Crystal  Space group  Functional  650 nm reflectance [%]
CrMgIn$_{2}$  P4/mmm, No. 123  ML-DFT-r2SCAN  64.7
O4Au3Zn  R-3m  ML-DFT-r2SCAN  24.1
YHfSi$_{2}$  Amm2, No. 38  ML-DFT-r2SCAN  46.1
ErW$_{2}$  P6$_{3}$/mmc, No. 194  ML-DFT-r2SCAN  59.2
MnAl$_{5}$Cr$_{7}$Ni$_{35}$  P$\bar{6}$2m, No. 189  ML-DFT-r2SCAN  64.6
ordered Si$_{0.4}$Ge$_{0.6}$NiP  P2$_{1}$/c, No. 14  ML-DFT-r2SCAN  52.9
BaMgAgAl$_{2}$  Imm2, No. 44  ML-DFT-r2SCAN  56.9
NbPdSi  I4/mmm, No. 139  ML-DFT-r2SCAN  54.2
MnVGeN  P$\bar{3}$m1, No. 164  ML-DFT-r2SCAN  55.2
Ti7Si3  Im-3m  ML-DFT-r2SCAN  52.9
YAu$_{4}$Al$_{2}$  R$\bar{3}$m, No. 166  ML-DFT-r2SCAN  74.9
HfPdRh$_{4}$  P6/mmm, No. 191  ML-DFT-r2SCAN  66.9
Sc$_{4}$CoZn$_{3}$  P4/mmm, No. 123  ML-DFT-r2SCAN  45.1
Li5MgIn2  I4/mmm  ML-DFT-r2SCAN  63.0
CaAlRhGa$_{2}$  I$\bar{4}$m2, No. 119  ML-DFT-r2SCAN  59.3
Ti$_{3}$GeN  Cmcm, No. 63  ML-DFT-r2SCAN  51.7